Ba₂MgP₂ (space group Ibam, #72), (011) facet, from the bulk band edges / ML-r²SCAN+rVV10 / E_vac − E_VBM 3.12 eV
Te₃H₆N₇NaO₂ (space group C2/c, #15), (101̄) facet, from the bulk band edges / ML-r²SCAN+rVV10 / E_vac − E_VBM 5.50 eV
Sr4PtTi2O10 (space group Cmce), (010) surface, from the bulk band edges / ML-HSE06 / E_vac − E_VBM 4.40 eV
Gd₂Ge₂O₇ (space group C2/m, #12), (111) facet, from the bulk band edges / ML-HSE06 / E_vac − E_VBM 7.35 eV
Ba₃Ga₃N₅ (space group C2/c, #15), (001) facet, from the bulk band edges / ML-r2SCAN / E_vac − E_VBM 2.07 eV
ThMo₆Se₂S₆ (space group R3̄, #148), (101̄1) facet, from the bulk band edges / ML-HSE06 / E_vac − E_VBM 5.23 eV
HgS₂O₇ (space group P1̄, #2), (101̄) facet, from the bulk band edges / ML-HSE06 / E_vac − E_VBM 9.47 eV
AlVO₄ (space group C2/m, #12), (001) facet, from the bulk band edges / ML-HSE06 / E_vac − E_VBM 8.24 eV